Machine-learning estimates, not calculations

ZnS(10-10) [P6_3mc]/Y3TaO7(110) [C222_1] interface
functional: estimated r²SCAN+rVV10
work of separation: 0.95 J m-2

Pb(111) [Fm-3m]/Mo3Ga(111) [Pm-3n] interface
functional: estimated r²SCAN+rVV10
work of separation: 2.67 J m-2

Pd7Se4(110) [P2_12_12]/ZnCN2(110) [I-42d] interface
functional: estimated r²SCAN+rVV10
remark: this method failed a lab check: work of separation
work of separation: 0.73 J m-2

Ca(111) [Fm-3m]/LiZnN(100) [F-43m] interface
functional: estimated r²SCAN+rVV10
remark: this method failed a lab check: work of separation
work of separation: 1.54 J m-2

La(001)/Zr-terminated orthorhombic perovskite-structured CaZrO3(010) interface
functional: estimated r²SCAN+rVV10
remark: this method failed a lab check: a work of adhesion's change between two substrates
work of separation: 1.48 J m-2

CaF2(111) [Fm-3m]/Sb2Te3(0001) [R-3m] interface
functional: estimated r²SCAN+rVV10
work of separation: 0.23 J m-2

P63/mmc Zr(10-11) on Pm-3m YPt3(110)
functional: estimated r²SCAN+rVV10
work of separation: 5.47 J m-2

ScSb(100) [Fm-3m]/CoB(001) [Pnma] interface
functional: estimated r²SCAN+rVV10
work of separation: 2.48 J m-2